* calcium magnesium nickel oxide (CaMg14NiO16) (P4/mmm): ML-HSE predicted E_gap 5.39 eV
* BaCaBiPt2 (P-62c): ML-HSE predicted E_gap 0.00 eV
* gallium tungsten nitride (Ga2WN4) (I-4): ML-G0W0 with spin-orbit coupling predicted E_gap 3.17 eV
* CaZnCu(AsO4)2(O2) (P-1): ML-HSE predicted E_gap 2.40 eV
* NbScTe (R-3m): ML-HSE predicted E_gap 0.00 eV
* strontium zinc oxide (Sr2ZnO3) (C2/c): ML-HSE predicted E_gap 4.25 eV
* K2Al3H2F14 (P-1): ML-HSE predicted E_gap 5.93 eV
* calcium iodide (CaI4) (P-1): ML-HSE predicted E_gap 2.34 eV
* rubidium nickel arsenide (Rb3Ni25As11) (Cmmm): ML-HSE predicted E_gap 0.00 eV
* Sr3ScGa3B2O12 (P-1): ML-GW (G0W0@r²SCAN) predicted E_gap 6.59 eV
* K2LiAsO4 (C2/m): ML-DD-r²SCANH predicted E_gap 8.38 eV
* Ag3Ga2P3 (P2): ML-HSE predicted E_gap 0.29 eV
* NbSeO (R3m): ML-HSE predicted E_gap 0.05 eV
* Ba4Sb9As3S24 (P21/m): ML-HSE predicted E_gap 2.09 eV
* silver bromide (P63/mmc): ML-G0W0 with spin-orbit coupling predicted E_gap 2.50 eV
* Rb4MgU3N8 (R-3m): ML-HSE predicted E_gap 2.39 eV